# Neural-network predictions for materials that may not exist (not simulated directly)

When GaNiO3 (No. 148) is calculated with ML-r2SCAN+U, the Debye sound velocity vD is 4.44 km/s.

When La2Si2AgPt8Rh4 (R-3m) is calculated with ML-r2SCAN, the Debye sound velocity vD is 2.43 km/s.

When Sr3VZr2O9 (No. 12) is calculated with ML-r2SCAN+U, the Debye sound velocity vD is 4.70 km/s.

We ran ML-r2SCAN on Ca6SrZn5 (No. 65) and found that its Debye sound velocity vD is 2.64 km/s.